Output of a DFT surrogate for known or invented materials (not calculations).

compound & theory & remark & volumetric mass density [g/cm³] \\
\hline
W-Ca-Co metallic glass (24 at.% Ca and 18 at.% Co, balance W) & ML-DFT-r2SCAN & a learned potential made the glass & 10.7 \\
a-Sb-Te-In (32 at.% Te and 31 at.% In, balance Sb) & ML-r2SCAN+rVV10 & a learned potential made the glass & 6.1 \\
amorphous tantalum yttrium silicon oxide (Ta0.78Y0.13Si0.09O2.325) & ML-r2SCAN+rVV10 & a learned potential made the glass & 6.9 \\
Zr-P-Co-Hf metallic glass (32 at.% P, 11 at.% Co and 11 at.% Hf, balance Zr) & ML-DFT-r2SCAN & a learned potential made the glass & 7.2 \\